# Machine-learning estimates for materials that may not exist (not simulated directly)

Calculations on BaY<sub>2</sub>Se<sub>4</sub> (Pnma) with ML-r2SCAN+rVV10 yield a c-axis electron effective mass of 0.6 m_0.

With ML-r2SCAN+U, we obtain for KTl2Co2F7 (C2) a c-axis electron effective mass of 1.1 m_0.